# Neural-network predictions for possibly hypothetical materials

Formula	Symmetry	Case	Method	WF [eV]
TiTaSe4	P2/m	(11-2) surface	ML-r²SCAN	5.01
Ga4AuRh5 (105)	P4/mmm, #123	-	ML-r²SCAN	4.93
Al3Zn5 (10-10)	P6_3/mcm, #193	-	ML-r²SCAN	4.27
CrPd4Pt3	Immm	(103) surface	ML-r²SCAN	4.96